Estimates, from a fitted model

ML-estimated elastic constant c12 [gigapascals]:
LiSrF3 | 41.9
Ru0.9Os0.1 (P6_3/mmc, hexagonal) | 187
Sm2BaKBr9 | 15.7
LaO3K3 | 27.4
NdS0.3Se0.7F | 68
CsCdH3 | 12.3
Zr3Si | 81
Rb2TeF6 (Fm-3m, cubic) | 14.2
CdSb3 | 30.3
ErVSe4 | 21.3
Rb0.2Cs0.8Br | 8.8
Zn10.03Co2.272Pt0.568 | 81
Fe0.45Ni0.55 | 130
Ge0.2Pb0.8 | 31.8
Nb3TbGeO11 | 108
CaK2O2 | 26.6
RbCsI2 | 6.0
Zr2Ho2O7 | 104
SnTi (P2_13, cubic) | 75
Fe0.41Mn0.59 | 81
Fe1.3Co0.7O3 (R-3c, rhombohedral) | 150
K3MgF5 | 21.0
Si3PdO7 | 57
Ce0.92Gd0.08 | 15.5